Machine-learning estimates, not calculations

formula & space group & case & method & remark & +3/+1 transition level relative to the CBM (downward) [eV] \\
\hline
monoclinic HfO2 & P21/c & nearest-neighbor pair of a vacant Hf site and substitutional N on the O sublattice & ML-estimated HSE06 & shallow levels aren't counted & 3.76 \\